| crystal | symmetry | system | method | result |
|---|---|---|---|---|
| ZnAlAsS | P1, #1 | temp. 300 K | ML-r²SCAN | isotopically pure lattice thermal conductivity 15 W/(m K) |
| La<sub>2</sub>Pb<sub>2</sub>P<sub>5</sub>H | P2<sub>1</sub>, #4 | temperature: 300 | ML-r²SCAN | mean lattice thermal conductivity with one isotope of each element at 300 K by the Boltzmann equation in r2SCAN 2.3 W/(m K) |